At the ML-r2SCAN meta-GGA level, Ba2PdNi3Si4 in P-4m2 shows a formation energy per atom of -0.48 eV/atom.

According to ML-HSE06 hybrid DFT, CaSi4O8 in P-1 has a predicted energy gap of 4.76 eV.